B5 Cu1 Lu1 O10 (Ibam) | ML-DFT-r2SCAN | bulk modulus B$_{0}$: 143 GPa
Ge2 N2 O1(0 1 0) slab (Pnnm) | ML-DFT-r2SCAN | surface formation energy: 1.31 J/m2